Machine-learning estimates, not calculations

interface between Cd(0001) and CdF₂(111) (fluorite structure) by ML-estimated r2SCAN+rVV10 (remark: this method failed a lab check: a work of adhesion's change between two substrates) => work of separation 0.61 J/m2